Estimates, from a fitted model

# ML-estimated band gap [eV]; ML-estimated bulk modulus [gigapascals]; ML-estimated Debye temperature [K]; ML-estimated indentation hardness [GPa]; ML-estimated volume per atom [Å³ per atom]
Mg12Ge17(B4O29)2 is 5.60 128 583 9.4 10.55
CuHgClO is 2.13 44.3 152 1.23 18.81
AgAsAuSe3 (C2/m) is 0.92 32.9 155 1.24 23.3
CuMg2ZrTe4 is 0.88 37.9 215 1.87 26.4
CsTbS1.9O0.1 is 3.49 47.0 240 2.21 28.7
PRhS4 is 1.65 29.8 260 3.22 20.6
GdCu0.25Ni0.75O3 (Pnma) is 0.93 168 419 8.7 11.23
Ca2BiNiO6 is 1.18 140 415 8.0 12.04
BSF is 4.76 9.3 222 2.78 17.93
Si2.94C0.06Bi2O9 is 4.66 59 391 6.7 13.66
Sr0.25Pb0.75Te0.55Se0.35S0.1 is 0.74 41.5 176 0.97 31.7
OsBrS is 1.15 37.5 189 3.73 21.7
KCoTe2 (I-42d) is 0.56 30.7 184 1.50 28.7
Cu7TaSe6 is 1.42 56 218 2.05 19.25
KZn2HNF3 is 4.90 42.4 319 2.42 13.58
AlRbSe2 is 3.53 19.1 162 0.97 30.7
Na2ScSi4O10F is 6.93 74 568 6.7 12.70
Li0.99TiCu3Ag0.01Te4 (P-43m) is 1.34 37.2 201 2.70 24.7
H8O2AuC6Cl is 2.90 11.8 222 1.34 10.94
LiGaP2H2O6 is 6.65 38.9 414 4.71 11.47
Cs3Bi0.25Sb1.75Cl9 is 2.86 13.7 150 0.68 33.2
Tl2SnAs1.98Tb0.02S6 is 1.69 24.9 181 0.447 25.3
BaSc2S4 is 2.37 71 344 3.62 22.8
V0.7W0.3PO5 is 2.18 38.7 420 6.6 12.89
Sb8Br2O11 is 2.86 29.5 221 2.06 18.66
Cd0.63Mg0.37Se is 2.60 51 200 1.13 27.2
Ga0.01In0.99Br3 is 3.47 14.2 134 0.57 30.8
Na0.94Li0.06OH (Cmcm) is 5.11 23.1 390 1.61 10.61
AgAlGeS4 is 3.08 41.9 270 3.48 21.9
SrGa2Se3.8S0.2 is 2.91 36.3 226 2.38 26.5
Tl2TiBaS4 is 2.12 27.8 170 1.29 27.2
Na2Zn(SnSe3)2 is 2.14 21.4 167 1.42 28.2